Output of a DFT surrogate (not calculations)

We ran ML-r2SCAN on GdBN (No. 131) and found that its elastic tensor component C66 is 136.9 GPa.